Estimates, from a fitted model

For each compound: ML-estimated energy gap [electronvolts]; ML-estimated electronic dielectric constant
Ca3.35La0.0264Pr0.6336Bi3 = 0.28 12.9
Dy2Mo0.15W2.85O12 = 3.63 3.98
AsRuSe3 = 0.86 14.8
tetragonal Tl2SeBr6 (P4/mnc) = 2.07 5.7
Nd2OsO5 = 0.54 6.4
HgNiO2 = 1.79 5.7
CdBi0.95Sb0.05S2Cl = 1.94 7.5
Pna21 Cu8SnS6 = 1.19 9.0
La0.96Y0.04ZnPO = 1.65 8.2
Nd2Li2Ge3O10 = 5.03 3.46
HoPSe3 = 1.77 7.4
CeLiBaSe2S = 2.23 4.90
CuInSe0.43S1.57 = 1.37 7.4
Cd0.9Zn2.1As2 = 0.59 15.8
cubic Zn0.04Cd0.96Te (F-43m) = 1.53 7.2
Sr3BiNi0.06Br0.97O0.05 = 0.54 8.0